Estimated by a model fitted to DFT

HfZrO4 [Pc], Cu on Zr's site next to interstitial Na, an ordered alloy; surrogate HSE06; binding energy (positive if they attract) (between neutral defects) 5.4 eV
wurtzite GaN [P63mc], complex of the K interstitial and C at a site normally held by N at nearest-neighbour separation; surrogate HSE06; binding energy of the complex formed via C_N(-1) + K_i(+1) → C_N–K_i(0) 0.67 eV
zinc-blende CdTe, Se substituting for Te in the first coordination shell of Na occupying one Cd site; ML-predicted HSE06; binding energy for E_F pinned at mid-gap 0.29 eV
CuAu-I ordered InGaAs2, substitutional Zr on the Ga site paired with a single Zr atom replacing Ga at nearest-neighbour distance, an ordered alloy; surrogate HSE06; binding energy (positive if they attract) (Fermi level at the conduction band's bottom) -0.22 eV